Rough figures, taken from calculations and perturbed at random

sapphire (alumina), N_{O} / approximate HSE06 / ε(0/−1) − Ev: 2.73 eV
hexagonal gallium nitride, (Ge_{Ga}–Sc_{Ga}) defect complex / approximate HSE06 / association energy ((Ge_{Ga}–Sc_{Ga})^• formed from Ge_{Ga}^• + Sc_{Ga}^×, positive = bound): 0.1 eV
monoclinic ZrO2 (P21/c), La on Zr's site next to Sr on Zr's site / approximate HSE06 (remark: the host may rearrange around La_Zr–Sr_Zr(-1); the host may rearrange around Sr_Zr(0)) / association energy ((La_{Zr}–Sr_{Zr})′ formed from La_{Zr}′ + Sr_{Zr}^×, positive = bound): 0.48 eV
monoclinic hafnium oxide (P2_1/c), (N_{O}–Ti_{Hf}) defect complex / approximate HSE06 / Ec − ε(−2/−3): 0.18 eV
BN (boron nitride) (F-43m), (Be_{B}–V_{B}) defect complex / approximate HSE06 (remark: Be_B–v_B(-3) may not be converged; Be_B–v_B can rearrange into a lower defect) / Ec − ε(−2/−3): 2.64 eV
Si2N2O (disilicon dinitride oxide) (Cmc2_1), (V_{N}–V_{Si}) defect complex / approximate HSE06 (remark: v_N–v_Si can rearrange into a lower defect) / ε(+1/0) − Ev: 0.92 eV
HfZrO4 (HZO) (Pc), (F_{O}–Ta_{Hf}) defect complex, modeled as an ordered alloy / approximate HSE06 (remark: F_O–Ta_Hf(-6) may not be converged; some electrons of F_O–Ta_Hf(-6) may be the host's own; Ta_Hf(-5) may not be converged) / association energy ((F_{O}–Ta_{Hf})′′′′′′ formed from F_{O}′ + Ta_{Hf}′′′′′, positive = bound): 0.75 eV
wurtzite AlN (P63mc), Be on Al's site next to Y on Al's site / approximate HSE06 / association energy ((Be_{Al}–Y_{Al})^× formed from Be_{Al}^× + Y_{Al}^×, positive = bound): 0.16 eV